Machine-learning estimates, not calculations

Ce(001) coating on Mo-terminated Mo3Si(001) (A15 structure) by surrogate r²SCAN+rVV10 (remark: this method has passed no lab check, and failed one on pairs that react) -> work of separation 3.45 J/m²
P63/mmc Mo2GaC(10-10) with a P42/mnm IrO2(110) overlayer by surrogate r²SCAN+rVV10 -> work of separation 2.43 J/m²
Fd-3m MgRh2O4(110) with a P-4m2 AlInAs2(100) [zincblende (110)] overlayer by surrogate r²SCAN+rVV10 -> work of separation 2.9 J/m²
Pm-3n V3Si(111) with a P-3m1 HfTe2(0001) overlayer by surrogate r²SCAN+rVV10 -> work of separation 1.97 J/m²
I41/amd Mo2N(001) with a P213 RhSi(100) overlayer by surrogate r²SCAN+rVV10 -> work of separation 2.89 J/m²
P6/mmm LaCu2(0001) on Cmc21 Zn2PN3(100) by surrogate r²SCAN+rVV10 (remark: this method failed a lab check: work of separation) -> work of separation 1.93 J/m²
R-3m RbErO2(0001) on Fddd Ag2SO4(001) by surrogate r²SCAN+rVV10 -> work of separation 0.47 J/m²
Pm-3n Mo3Si(111) on P3121 BaZnO2(10-10) by surrogate r²SCAN+rVV10 (remark: this method failed a lab check: work of separation) -> work of separation 2.49 J/m²
P63/mmc InSe(0001) with a P21/m Nb2Se3(10-1) overlayer by surrogate r²SCAN+rVV10 (remark: this method failed a lab check: work of separation) -> work of separation 0.26 J/m²
R-3m Ti5Al2C3(0001) on Pm-3m MgPd(110) by surrogate r²SCAN+rVV10 -> work of separation 3.24 J/m²
P2/c GdTaO4(001) with a Fd-3m HfMo2(100) overlayer by surrogate r²SCAN+rVV10 (remark: this method failed a lab check: work of separation) -> work of separation 2.5 J/m²
P63mc MoN(11-20) with a P4/nmm InBi(102) overlayer by surrogate r²SCAN+rVV10 -> work of separation 1.67 J/m²
Amm2 BaTiO3(100) with a Fm-3m AcH2(110) overlayer by surrogate r²SCAN+rVV10 (remark: this method failed a lab check: work of separation) -> work of separation 2.25 J/m²
P63/mmc MnAs(10-10) on P3121 GeO2(10-10) by surrogate r²SCAN+rVV10 (remark: this method failed a lab check: work of separation) -> work of separation 1.55 J/m²
P63/mmc Nd(0001) with a Pm-3m CoAl(110) overlayer by surrogate r²SCAN+rVV10 -> work of separation 3.06 J/m²
Pmc21 AlGaN2(100) [wurtzite (11-20)] with a P-62m TaN(10-11) overlayer by surrogate r²SCAN+rVV10 (remark: this method failed a lab check: work of separation) -> work of separation 2.43 J/m²
F-43m BeTe(111)B with a Fm-3m HgF2(111) overlayer by surrogate r²SCAN+rVV10 -> work of separation 1.84 J/m²
P63/mmc Tc(10-10) with a Pm-3m FeNi3(111) overlayer by surrogate r²SCAN+rVV10 -> work of separation 4.98 J/m²
Pm-3m LaMg(111) on Pnma Cr3C2(001) by surrogate r²SCAN+rVV10 -> work of separation 2.65 J/m²
P21/m ZrSe3(001) on R-3m Sb2Te3(0001) by surrogate r²SCAN+rVV10 -> work of separation 0.3 J/m²
I41/amd Sn(110) on Fd-3m LuRh2(110) by surrogate r²SCAN+rVV10 -> work of separation 3.02 J/m²
I-4 Cu2ZnSnS4(100) with a F-43m GaP(100) overlayer by surrogate r²SCAN+rVV10 -> work of separation 2.92 J/m²
Zr(0001) on TaSi2(0001) (C40 structure) by surrogate r²SCAN+rVV10 (remark: this method has passed no lab check, and failed one on pairs that react) -> work of separation 4.39 J/m²
Pm-3m YbIn(100) with an I-4 Ti3Ge(110) overlayer by surrogate r²SCAN+rVV10 -> work of separation 2.37 J/m²
Ir(001) on NaTaO3(120) (orthorhombic perovskite structure) by surrogate r²SCAN+rVV10 (remark: this method failed a lab check: a work of adhesion's change between two substrates) -> work of separation 1.34 J/m²
I4/mmm Gd2BiO2(001) on Pm-3m BaMoO3(110) by surrogate r²SCAN+rVV10 -> work of separation 2.17 J/m²
Im-3m Li(100) with a P-3m1 Ti2O(0001) overlayer by surrogate r²SCAN+rVV10 -> work of separation 2.81 J/m²
Fm-3m PbSe(110) with a Pnnm PtGe2(010) overlayer by surrogate r²SCAN+rVV10 (remark: this method failed a lab check: work of separation) -> work of separation 0.88 J/m²
P-421m AgYTe2(001) with a Fm-3m ScS(100) overlayer by surrogate r²SCAN+rVV10 (remark: this method failed a lab check: work of separation) -> work of separation 0.55 J/m²
Cmcm NiB(111) with a Fm-3m NiSi2(110) overlayer by surrogate r²SCAN+rVV10 -> work of separation 2.56 J/m²
R-3m RbLaSe2(10-14) on Pnnm PtO2(010) by surrogate r²SCAN+rVV10 -> work of separation 1.3 J/m²
F-43m GaP(100) with a Fm-3m Ba2MgWO6(100) overlayer by surrogate r²SCAN+rVV10 -> work of separation 1.54 J/m²